Properties predicted by machine learning for real and hypothetical materials.

We ran ML-DFT-r2SCAN on Mn2PuN3 (space group P-3m1) and found that its intrinsic resistivity at 300 K is 100 uOhm cm.